Estimated by a model fitted to DFT

When P42/mnm Bi2MgO6(110) on Pnnm InS(100) is calculated with estimated r2SCAN+rVV10, the separation work is 1 J/m^2.
When a F-43m CdSe (110)/F-43m BP (100) junction is calculated with estimated r2SCAN+rVV10, the separation work is 1.2 J/m^2.
When an I4/mcm Nb5Ge3 (110)/P-6m2 NbN (10-10) junction is calculated with estimated r2SCAN+rVV10, the separation work is 3.1 J/m^2.
We ran estimated r2SCAN+rVV10 on a Fm-3m Rb2PtCl6 (110)/Pm-3m SrTiO3 (110) junction and found that its separation work is 0.3 J/m^2.
When a Fm-3m Cu (110)/P2/c GdTaO4 (010) junction is calculated with estimated r2SCAN+rVV10 (remark: this method failed a lab check: work of separation), the separation work is 1.1 J/m^2.
We ran estimated r2SCAN+rVV10 on Cmcm HfTe5(010) on P63/mmc NiAs(10-11) and found that its separation work is 0.7 J/m^2.
We ran estimated r2SCAN+rVV10 on P63/mmc SrCuAs(10-12) on I41/amd Mg2NF(101) and found that its separation work is 1 J/m^2.
We ran estimated r2SCAN+rVV10 on a Fm-3m CaS (100)/Pnma LaAsTe (101) junction and found that its separation work is 0.5 J/m^2.
We ran estimated r2SCAN+rVV10 on I-42d CdSiAs2(110) on R-3m NaTlO2(10-14) and found that its separation work is 0.4 J/m^2.
We ran estimated r2SCAN+rVV10 on an I4/mcm W2B (101)/Pnma Ru2Si (100) junction and found that its separation work is 6.1 J/m^2.
When a P63mc MgTe (11-20)/Pnma YAlO3 (100) junction is calculated with estimated r2SCAN+rVV10, the separation work is 0.7 J/m^2.
When Pnma Ni2Si(001) on F-43m VFeSb(110) is calculated with estimated r2SCAN+rVV10 (remark: this method failed a lab check: work of separation), the separation work is 3.1 J/m^2.